Crystal; Space group; Functional; Poisson's ratio (μ)
Ag1 Au2 Bi2; P4/mbm; ML-DFT-r2SCAN; 0.413
Co4 Cu1 Fe6 Ni4 Pt15; P31m; ML-DFT-r2SCAN; 0.325
Mg5SnBi4; I4/m; ML-r2SCAN+rVV10; 0.322
Nb1 Sc1 Y1 Zn1; P-4m2; ML-DFT-r2SCAN; 0.305